crystal  space group  system  theory  remark  result
BiAl3Te3  C2221  tellurium interstitial  ML-HSE06  further charges may be stable  transition level above valence band (0/-1) 1.32 eV
triclinic KNaNbOF<sub>5</sub>  P-1, triclinic  -  ML-r2SCAN  without LO-TO splitting  highest zone-center phonon 947 cm⁻¹
monolayer InSe on TiTe2  -  -  ML-r2SCAN+rVV10  -  unrelaxed work of separation 0.25 J/m²
Sr-terminated orthorhombic perovskite-structured SrZrO<sub>3</sub> (101) with a Fe (110) overlayer  -  -  ML-r2SCAN+rVV10 with HSE06 band edges  -  electron barrier 1.34 eV
triclinic Ca<sub>2</sub>Sc<sub>2</sub>O<sub>5</sub>  P-1, triclinic  neutral calcium vacancy defect, Ca-rich  ML-r2SCAN  -  formation energy 8.95 eV
TiCr2Ga4  I4/mmm  -  ML-r2SCAN  -  plasma frequency 2.05 eV
tetragonal Li<sub>2</sub>CaNbF<sub>8</sub> (001)  I-4, tetragonal  -  ML-r2SCAN  -  surface energy 0.48 J/m²
scandium-carbon-nitrogen-hydrogen glass (34 at.% Sc, 27 at.% C, 28 at.% N and 11 at.% H, mass density 3.049 g cm⁻³)  -  -  ML-r2SCAN+rVV10  a learned potential made the glass  Young's modulus 307 GPa